Machine-learning estimates, not calculations

ML-estimated HSE06 run on β-Si3N4, nearest-neighbour pair of S occupying one N site and the Zn_Si substitutional defect finished: fixed-charge binding energy (q = 0) = 1.53 eV
ML-estimated HSE06 run on α-quartz SiO2, I_O-Zr_Si complex finished: association energy for I_O(+2) + Zr_Si(0) → I_O–Zr_Si(+2) = 1.39 eV
ML-estimated HSE06 run on monoclinic HfO2 [P21/c], Al substituting for Hf next to an O interstitial finished: binding energy for Al_Hf(0) + O_i(+2) → Al_Hf–O_i(+2) = 1.24 eV
ML-estimated HSE06 run on α-Al2O3, Re_Al substitution next to Sc substituting for Al finished: binding energy for E_F pinned at the conduction band's bottom = 0.59 eV
surrogate HSE06 run on bixbyite In2O3, I on O's site next to interstitial N finished: complex binding energy, I_O(+2) + N_i(+2) → I_O–N_i(+4) = -1.23 eV
ML-predicted HSE06 run on diamond cubic Si, interstitial Fe and interstitial Cl side by side finished: reaction energy gain for Cl_i(+1) + Fe_i(+1) → Cl_i–Fe_i(+2) = 0.01 eV
ML-predicted HSE06 run on monoclinic ZrO2, Ga at an O site paired with an extra, interstitial Mn atom finished: binding energy (positive if they attract) (Ga_O(+5) + Mn_i(+2) → Ga_O–Mn_i(+7)) = -1.26 eV
ML-estimated HSE06 run on zincite (ZnO), F interstitial paired with a single Li interstitial at nearest-neighbour distance finished: binding energy (positive if they attract) (F_i(0) + Li_i(+1) → F_i–Li_i(+1)) = 0.39 eV
estimated HSE06 run on wurtzite GaN, nearest-neighbour configuration of the C_i defect and a single Mn atom replacing Ga finished: energy lowering upon pairing, Mn_Ga(0) + C_i(+1) → Mn_Ga–C_i(+1) = 1.33 eV
surrogate HSE06 run on Si2N2O [Cmc21], first-neighbour pair formed by a single K interstitial and one Cl atom in place of a host N atom finished: defect-pair binding energy for Cl_N(-2) + K_i(-1) → Cl_N–K_i(-3) = -0.08 eV
ML-HSE06 run on beta-Ga2O3 [C2/m], Fe substituting for Ga directly beside the K_Ga substitutional defect finished: binding energy (positive if they attract) (between neutral defects) = 0.43 eV
surrogate HSE06 run on rutile SnO2, one Ni atom in an interstitial position immediately neighbouring one Ta atom in place of a host Sn atom finished: binding energy (attraction positive) for Ta_Sn(+1) + Ni_i(0) → Ta_Sn–Ni_i(+1) = 0.17 eV
surrogate HSE06 run on diamond (C), Sb on the C site paired with an extra, interstitial N atom finished: defect-pair binding energy for Sb_C(+1) + N_i(+1) → Sb_C–N_i(+2) = -0.45 eV
surrogate HSE06 run on wurtzite AlN [P63mc], zinc in place of one aluminum atom beside yttrium at an aluminum site finished: binding energy (positive if they attract) (Fermi level at mid-gap) = 0.05 eV